compound; space group; system; functional; result
MgAlON; Pmc2_1; -; ML-HSE06 with spin-orbit coupling where it matters, averaged at 300 K, over all directions; ⟨m_h*⟩ (HSE06) 1.38 m₀
Nb3Te2Se3I4Br3; P-1; -; ML-r²SCAN+rVV10; hole effective mass m_h* 2.97 m₀
MnGa2I2Br6; C2/m; -; ML-r²SCAN+U+rVV10; hole effective mass m_h* 4.6 m₀
Na2Se·5H2O; Cmcm; -; ML-r²SCAN+rVV10; hole effective mass m_h* 5.4 m₀
Nd2GeO5; P2_1/c; -; ML-DFT (r2SCAN); hole effective mass m_h* 4.4 m₀
RbGaS; Pnma; -; ML-r²SCAN+rVV10; hole effective mass m_h* 0.81 m₀
Rb4TaNb3O8F8; P-1; -; ML-DFT (r2SCAN); hole effective mass m_h* 6.9 m₀
Cu2ZrO5; Cc; -; ML-DFT (r2SCAN); hole effective mass m_h* 4.7 m₀
Bi3Rh2I4Br6F5; P1; -; ML-r²SCAN+rVV10; hole effective mass m_h* 2.19 m₀
Al27BiP26; F-43m; -; ML-DFT (r2SCAN); hole effective mass m_h* 0.74 m₀
Cs2MnO5; I4mm; -; ML-r²SCAN+U+rVV10; hole effective mass m_h* 10.4 m₀
Rb2ZrPu3O12; R-3m; -; ML-DFT (r2SCAN); hole effective mass m_h* 6.7 m₀
Cs2Yb2BiP; R3; carriers: holes; ML-HSE06 with spin-orbit coupling where it matters, averaged at 300 K, over all directions; ⟨m_h*⟩ (HSE06) 21.9 m₀
Ag2ZnTiTe4; I-42m; -; ML-r²SCAN+rVV10; hole effective mass m_h* 0.68 m₀
Zn6CrTe2O15; Pna2_1; -; ML-DFT (r2SCAN); hole effective mass m_h* 6.4 m₀
Na2Cr2AsS6; C2/m; -; ML-DFT (r2SCAN); hole effective mass m_h* 1.97 m₀